| Crystal | Symmetry | System | Functional | Result |
|---|---|---|---|---|
| Ca$_{4}$Nb$_{3}$In$_{16}$ | P4/mmm | - | ML-r2SCAN | maximum ρλ over the transport axes 49 ×10⁻¹⁶ Ω m² |
| Ga$_{2}$S$_{3}$ | C2/c | - | ML-r2SCAN | total magnetic moment per atom 0.00 μB per atom |
| K$_{2}$Ca$_{2}$AgP$_{2}$Au | C2/m | - | ML-r²SCAN+rVV10 | cohesive energy (E$_{coh}$) 3.2 eV/atom |
| TaTe$_{2}$ | C2/m | - | ML-r²SCAN+rVV10 | ⟨ω$_{ph}$⟩ 125 cm⁻¹ |
| YRh$_{4}$Ge$_{2}$ | P4$_{2}$/mnm | - | ML-r2SCAN | wavelength at the reflectance minimum 538 nm |
| Ti$_{2}$Mn$_{2}$CuIrAl$_{2}$ | P-4m2 | - | ML-r2SCAN | Weiss temperature θ$_{W}$ -12 K |
| Bi2GeS5 | Cmc21 | - | ML-r²SCAN shifted to the HSE06 gap | Abbe value 8 |
| Sc$_{2}$SiSe$_{5}$ | P2$_{1}$/c | - | ML-r²SCAN+rVV10 | predicted direct band gap 1.7 eV |
| Li$_{6}$YUIn$_{5}$ | P4/mmm | - | ML-r2SCAN | L* 81 |
| CaMg12Zr15Hg2Pd12 | I4/mmm | - | ML-r2SCAN | ħω_p,min 1.6 eV |
| K2Fe3V2O8(OH)2 | P-1 | at 300 K | ML-r²SCAN+U | percentage share of four-phonon interactions in the scattering of heat-conducting phonons 12 |
| NbCo$_{3}$ | R-3m | - | ML-r2SCAN | DOS at E$_{F}$ with SOC 0.7 per eV per atom |
| Co$_{3}$Pt$_{5}$ | P4/mmm | - | ML-r2SCAN | current spin polarization 33 % |
| RaMnPF | P4/nmm | - | ML-PBEsol+U | wavenumber of the most intense infrared band 233 cm⁻¹ |
| Y$_{3}$Pt$_{7}$Ag$_{2}$ | R-3m | - | ML-r2SCAN | K 163 GPa |
| Cu$_{2}$HfS$_{4}$ | Fd-3m | - | ML-r2SCAN | reflectance at a wavelength of 550 nm 21 % |
| BiVNiCa | F-43m | - | ML-r2SCAN | Im ε$_{inter}$ at ħω = 1.25 eV 16 |
| Sc$_{2}$HfCo$_{9}$ | P4/mmm | - | ML-r2SCAN | localized surface plasmon resonance quality factor −ε$_{1}$/ε$_{2}$ at 633 nm 0.1 |
| Na2ZnF4 | P21/c | at 300 K | ML-r2SCAN | Wigner coherence term as a percentage of total κ$_{L}$ 35 |
| Zn$_{15}$PdSi$_{8}$O$_{32}$ | C2/m | - | ML-r²SCAN+U | Young modulus 132 GPa |
| BaSr$_{3}$Ag$_{2}$Au | R-3m | - | ML-r²SCAN+rVV10 | predicted SOC-corrected band gap 0.0 eV |
| Ru$_{5}$Sn$_{3}$ | Pbam | - | ML-r2SCAN | total magnetic moment per atom 0.00 μB per atom |
| Si$_{3}$Pt$_{2}$In | P4/mmm | - | ML-r2SCAN | E$_{coh}$ with spin-orbit coupling 4.8 eV/atom |
| ErBO3 | P-1 | - | ML-HSE06 | electronic polarizability 5.5 Å³ per formula unit |